Estimates from a network trained on simulations for real and hypothetical materials (not calculations)

* ZrSr3Se5 [C2/c], temperature: 300: ML-r²SCAN+rVV10 Tr(κL)/3 of the isotopically pure material at 300 K (BTE, r2SCAN functional) 1.41 W/(m·K)
* La2O2S [P-3m1], temperature: 300: ML-r²SCAN+rVV10 Tr(κL)/3 of the isotopically pure material at 300 K (BTE, r2SCAN functional) 11.6 W/(m·K)